A fitted model's guesses for known or invented materials:

- Rh2MnSb [I4/mmm], (103) surface: ML-DFT (r2SCAN) WF 4.29 eV
- MoSe2 monolayer contacted by WSi2(110): ML-r2SCAN+rVV10 with HSE06 band edges (remark: this method failed a lab check) ΦBn 0.60 eV
- Y2PdGa2 [P4/mbm]: ML-DFT (r2SCAN) ωp 3.36 eV
- N2 P1 Y1 [C2/c]: ML-DFT (r2SCAN) effective hole mass 1.09 m_0
- Ga1 Hf2 N6 W3 [R-3], (10-14) surface plane: ML-RPBE DFT-RPBE adsorption energy E_ads of O -0.65 eV
- Fm-3m Ir2P(111) on Pnma GeSe(001): ML-r2SCAN+rVV10 (remark: this method failed a lab check) work of interfacial separation 1.54 J m⁻²
- β-Al1.25In0.5Ga0.25O3/β-AlxIn1−xGaO3 (x = 0.75) heterostructure on a (001) β-Ga2O3 substrate: an ML model of a dielectric-dependent hybrid + spin-orbit coupling (remark: this method failed a lab check) conduction band offset ΔEc (positive if lower in the first layer) 0.00 eV
- P63/mmc Ta4AlC3(0001)/Fd-3m Si(111): ML-r2SCAN+rVV10 (remark: this method failed a lab check) work of interfacial separation 3.79 J m⁻²
- Al1 Ba2 La1 O8 Sc2 [Pmc21]: ML-r2SCANh formation energy from the elements -3.55 eV/atom
- a-YHfZrOxNy (Y:Hf:Zr = 39:31:30, O:N = 60:40): ML-DFT (r2SCAN) (remark: a learned potential made the glass) total dielectric constant (electronic + ionic) 23.5
- CuBCl4 [Pbca]: ML-HSE06+D3 estimated VBM–CBM gap 5.17 eV
- O2 W1 [P63/mmc], F substituting for O (F_{O}): ML-r2SCAN+rVV10 with HSE06 band edges (remark: further charges may be stable) (0/+) charge transition level above the VBM 1.16 eV
- Mn2Co3NiSi3 [P63/mcm], (11-22) surface: ML-DFT (r2SCAN) WF 4.57 eV
- Ce10Sm30U15Te2Se3 [P4/mmm]: ML-DFT (r2SCAN) (remark: 4f levels left out) estimated VBM–CBM gap 0.00 eV
- F6 In1 Li1 Sr1 [P312]: ML-DFT (r2SCAN) electron band mass 0.68 m_0
- N3 Na1 Si2 [Cmc21], N self-interstitial (N_{i}): ML-hybrid DFT (HSE06) (remark: further charges may be stable) (0/+) charge transition level above the VBM 1.72 eV
- film of Pnma HfSi(001) on I-4 ZnGa2Te4(100): ML-r2SCAN+rVV10 with HSE06 band edges (remark: this method failed a lab check) ΦBn 0.93 eV
- Ge1 Mn6 Si1 [P4/mmm], (001) surface plane: ML-DFT (r2SCAN) specific surface energy 1.73 J m⁻²
- Im-3m Li(100)/R-3m PtCoO2(01-12): ML-r2SCAN+rVV10 (remark: this method failed a lab check) work of interfacial separation 2.56 J m⁻²
- Br1 Gd1 H1 N1 [P63mc], N monovacancy (V_{N}): ML-r2SCAN with HSE06 band edges (remark: further charges may be stable) (-/0) charge transition level above the VBM 3.95 eV
- Hf1 Mg1 O3 [R3c], O vacancy diffusion, ion charge: -2, path: the easiest: ML-r2SCAN on a learned potential's paths Em 0.99 eV
- Pd(BrO3)2 [P21/c], Cl on O's site: ML-hybrid DFT (HSE06) (remark: further charges may be stable) (-/0) charge transition level above the VBM 2.29 eV
- Cs2SnO2 [P-1]: ML-DFT (r2SCAN) (remark: without LO-TO splitting) highest optical phonon frequency at Γ 578 1/cm
- As2 Ba1 Sn1 [I-42d]: ML-DFT (r2SCAN) estimated VBM–CBM gap 0.61 eV
- amorphous Co61Ge23Zr16 oxide: ML-r2SCAN+rVV10 (remark: a learned potential made the glass) modulus of elasticity 99 GPa
- Mg3Sr on HfO2: ML-DFT (r2SCAN) (remark: a learned potential made the glass) rigid work of separation 2.09 J m⁻²
- La5ScSe4 [R-3m], (0001) surface: ML-RPBE *OH adsorption energy ΔE from RPBE -2.37 eV
- La1 N1 Pt1 Ta1 [P63mc], (20-21) surface plane: ML-DFT (r2SCAN) specific surface energy 1.41 J m⁻²
- Hf4 Pt1 Ru5 [P4/mmm], Pt and Hf on each other's sites, charge: 0: ML-DFT (r2SCAN) close anti-site pair energy 2.29 eV
- C2 Mo1 Ti1 V2 Zn2 [P3m1]: ML-DFT (r2SCAN) formation energy from the elements -0.43 eV/atom
- Ag4 Mg1 S7 Si2 [Cc], Mg on the Ag site (Mg_{Ag}): ML-r2SCAN with HSE06 band edges (remark: further charges may be stable) (0/+) charge transition level above the VBM 2.65 eV
- Pm-3m TmIn3(110)/F-43m InP(111)A, coincidence cell 2: ML-r2SCAN+rVV10 (remark: this method failed a lab check) work of interfacial separation 1.68 J m⁻²